Predictions of a model fitted to DFT for materials that may not exist.

ML-HSE06 gives amorphous Si90Ru10 oxide (remark: a learned potential made the glass) an estimated gap with tail states of 5.17 eV.
ML-r²SCAN with HSE06's shift gives amorphous As64Bi10Sb5Te21 (remark: a learned potential made the glass; this method failed a lab check) an estimated Tauc gap of 0.58 eV.
ML-G0W0 with spin-orbit coupling gives KTa$_2$TlBr$_8$O$_2$ (Cc) an estimated band gap of 3.72 eV.
ML-HSE06 with spin–orbit coupling predicts that the interface of Cd$_{0.125}$Zn$_{0.875}$Se with Hg$_{0.25}$Zn$_{0.5}$Cd$_{0.25}$S grown on Si$_{0.75}$Ge$_{0.25}$(110) (remark: this method failed a lab check) has an electron barrier from the first layer into the second of -0.61 eV.
ML-HSE06 predicts that Y$_{16}$W$_{15}$O$_{48}$Te (P$\bar{1}$) has an estimated band gap of 1.54 eV.
ML-HSE06 gives Al$_2$O$_3$-La$_2$O$_3$-Y$_2$O$_3$ glass (24 mol% La$_2$O$_3$ and 9 mol% Y$_2$O$_3$, balance Al$_2$O$_3$) (remark: a learned potential made the glass) an estimated gap with tail states of 5.27 eV.
an ML model of a dielectric-dependent hybrid with spin–orbit coupling predicts that the interface of PbTiO$_3$ with Y$_{0.5}$La$_{0.5}$ScO$_3$ grown on SrTiO$_3$(001) (remark: this method failed a lab check) has an electron barrier from the first layer into the second of 2.90 eV.
ML-r²SCAN gives ZrCuZn$_2$ (Cmcm) a formation energy of -0.26 eV per atom.
ML-r²SCAN predicts that Zn$_3$BN$_3$ (P2$_1$3) has an electronic permittivity of 5.63.
ML-HSE06 with spin–orbit coupling gives the interface of Ge$_{0.8125}$Si$_{0.1875}$ with GaAs grown on GaAs(110) (remark: this method failed a lab check) a hole barrier from the first layer into the second of 0.47 eV.
ML-r²SCAN+rVV10 gives a film of Pt$_3$Sn(111) on Nb$_2$O$_5$(110) (remark: this method failed a lab check) a work of separation of 0.96 J/m².
ML-r²SCAN predicts that lutetium monosilicide (Cmcm) has a mean linear thermal expansion at 300 K of 9.4 ppm/K.
ML-r²SCAN predicts that a Ni$_8$AlGa$_2$(10$\bar{1}$3) slab (P$\bar{3}$m1) has a surface energy of 2.02 J/m².
ML-r²SCAN with HSE06 band edges predicts that a RhSn$_2$/β-Ga$_2$O$_3$(100) Schottky contact (remark: this method failed a lab check) has an electron barrier of 0.62 eV.
ML-r²SCAN gives magnesium metastannate (Pnma) an electronic permittivity of 3.79.
ML-r²SCAN+rVV10 gives PbSb$_2$O$_6$(10$\bar{1}$2) grown on cubic HfO$_2$(110) (remark: this method failed a lab check) a work of separation of 1.89 J/m².
ML-r²SCAN+rVV10 predicts that LaBi$_3$H$_{18}$C$_{18}$O$_7$ (P2/c) has a mean electron effective mass of 1.45 electron masses.
an ML model of the study of a defect (r²SCAN, against HSE06's band edges) predicts that S substituting for Cl in La$_2$NHCl$_2$ (Ibam) (remark: further charges may be stable) has a defect's formation energy in mid-gap, under the growth that favours it of 1.09 eV.
ML-r²SCAN predicts that Mg3ZnIn3 (Cmmm) has a formation energy of -0.06 eV per atom.
ML-r²SCAN predicts that a Ti$_6$FeZn(221) slab (Pm$\bar{3}$) has a surface energy of 2.01 J/m².
ML-HSE06+D3 predicts that AlGa$_{35}$Se$_{36}$ (P3m1) has an estimated band gap of 1.71 eV.
ML-HSE06 with spin–orbit coupling gives the interface of Cd$_{0.625}$Hg$_{0.375}$S with Ga$_{0.875}$Al$_{0.125}$Sb grown on GaSb(001) (remark: this method failed a lab check) an electron barrier from the first layer into the second of 0.96 eV.
ML-r²SCAN gives amorphous Mg62Al18Si11Y9 oxide (remark: a learned potential made the glass) a formation energy of -3.00 eV/atom.
ML-r²SCAN+rVV10 predicts that MoC(10$\bar{1}$1) grown on MgTe(10$\bar{1}$0) (remark: this method failed a lab check) has a work of separation of 1.42 J/m².
ML-r²SCAN predicts that Ba$_2$Au$_7$Bi (Imma) has a bulk modulus of 70 GPa.
ML-r²SCAN predicts that Nb15MoO40Cl (C2) has a hole mass of 6.6 m_e.
ML-r²SCAN+rVV10 predicts that amorphous Hf50Si32Nb18 oxide (remark: a learned potential made the glass) has a density of 5.98 g/cm³.
ML-r²SCAN gives SrRuGa$_2$ (P2$_1$/m) an estimated band gap of 0.00 eV.
ML-r²SCAN gives Mo alloyed with O (T = 550 K) a free energy of segregation to grain boundaries of -2.69 eV.
ML-r²SCAN predicts that CaLaFeHfO$_6$ (Pc) has a shear modulus of 83 GPa.
an ML model of the study of adsorption in HSE06 (starting from r²SCAN's structures) predicts that a PtBe(110) slab (Pm$\bar{3}$m) has an adsorption energy of S by HSE06 of -1.54 eV.
ML-HSE06 gives Lu$_6$YIn$_5$O$_{18}$ (Cm) an estimated band gap of 3.62 eV.